Estimates, from a fitted model

For each compound: ML-estimated elastic constant C44 [GPa]; ML-estimated average atomic volume [Å³/atom]; ML-estimated bulk modulus [GPa]; ML-estimated formation enthalpy [eV per atom]
rubidium silver bismuth chloride (Rb2AgBiCl6) 7.9 30 26.8 -1.48
Cl5 Cs1 Cu1 K2 5.6 29 15.9 -1.76
Fe1 Ho1 Ni1 O5 Zn1 69 11.1 155 -2.24
B4.0531Rh0.1689C 167 7.7 206 -0.13
antimony pentabromide (SbBr5) 5.0 37 7.8 -0.47
Ca2.99Y0.04Mg0.01Si3Fe1.96O12 82 11.0 156 -2.99
YNi0.2Ir1.8Si2 (space group P4/nmm) 76 16.1 184 -1.02
Nb3.05Al0.95 (space group Pm-3n) 26.3 17.4 179 -0.19
F6 Pd1 Sr1 (space group R-3) 25.0 14.0 27.7 -2.48
Fe0.35Co0.65 120 11.6 172 -0.07
Cu0.4719Ni2.4773Al0.9088Be0.142 115 11.3 172 -0.39
germanium carbide (GeC) 178 11.9 198 0.12
CuCl1.9Br0.1 6.2 22 15.6 -0.73
cobaltic oxide (Co2O3) 132 9.0 236 -1.27
Mo1 Pt1 Ta1 85 16.0 278 -0.41
Te0.9W0.1O2 27.1 14.5 51 -1.24
Cl3 Na1 Ni1 (space group Pm-3m) 9.3 22 25.9 -1.44
Mo3Sb3.97Te3.03 (space group Im-3m) 69 23 98 -0.20
Ba2Sb2WO8 21.5 17.5 47.2 -2.37
magnesium bromide chloride (MgBrCl) 6.2 25 22.5 -2.02
Er1 V2 (space group Fd-3m) 19.7 18.7 91 0.01
Mg0.7Pd1.3 57 15.3 128 -0.57
Cs2Ti0.29Sn0.71I6 7.0 44 10.4 -1.11
Ba2 O13 Sr11 52 17.6 89 -3.03
Ho2Ti2S7 40.2 19.9 83 -1.84
Ba0.4Nb0.6As 48.2 23 77 -0.91
Fe2.925Sr0.0778B0.0032Mg0.069Al1.9Si3O12 92 9.6 177 -2.76
As1 S4 Sc1 17.2 23 27.0 -0.89
Mg2 Zr1 34.8 22 61 -0.08
Cr1 In1 Sn2 40.8 22 64 -0.03
Sm3 Y1 Zn1 24.2 30 42.2 -0.18
Ba1 F9 K3 Zr1 16.7 16.6 34.4 -3.73